Task: estimate the ML-r2SCAN+rVV10 result for LiAlO2 (space group R-3m).
Answer: shear modulus 119 GPa

Task: estimate the ML-r²SCAN result for BaTa$_{2}$O$_{3}$(PO$_{4}$)$_{2}$(0001) (space group R-3c) (from the bulk band edges).
Answer: ionization potential 5.4 eV